{"formula": "BaNaZnCoF7", "sg": "P-1", "xc": "ML-HSE06", "electronic dielectric constant": 2.26}
{"formula": "Re", "sg": "P63/mmc", "case": "dilute Se solute", "xc": "ML-r2SCAN", "impurity solution energy relative to its pure element [eV]": 2.27}
{"formula": "bilayer of K2MnS2O6(H2O)2", "xc": "ML-r2SCAN+rVV10", "remark": "this method failed a lab check", "work of adhesion (Wad) [J/m^2]": 0.383}
{"formula": "amorphous Sb26As19Se55", "xc": "ML-r2SCAN", "remark": "a learned potential made the glass", "εs": 20.5}
{"formula": "Ti0.77Te0.23O2 glass", "xc": "ML-r2SCAN", "remark": "a learned potential made the glass", "εs": 27.7}
{"formula": "Sr0.7Ta0.3O1.45 glass", "xc": "ML-HSE06", "remark": "a learned potential made the glass", "estimated band gap (tail states included) [eV]": 4.61}
{"formula": "Sn0.5In0.5O1.75 glass", "xc": "ML-r2SCAN+rVV10", "remark": "a learned potential made the glass", "E [GPa]": 118}
{"formula": "NbGaSb", "sg": "P4/nmm", "case": "(001) facet", "xc": "ML-r2SCAN", "surface energy γ [J/m^2]": 0.84}
{"formula": "VZrSb2", "sg": "Pmc2_1", "xc": "ML-r2SCAN", "ħω_p [eV]": 1.47}
{"formula": "CdNaPS4", "sg": "C2/c", "xc": "ML-HSE06+D3", "estimated bandgap [eV]": 3.46}
{"formula": "Ag2CdGeTe3Se", "sg": "Cm", "case": "fluorine on the tellurium site (F_Te)", "xc": "ML-HSE06", "remark": "further charges may be stable", "ε(0/+) − Ev [eV]": 0.65}
{"formula": "amorphous In66Hf34 oxide", "xc": "ML-r2SCAN+rVV10", "remark": "a learned potential made the glass", "ρ [g/cm3]": 7.78}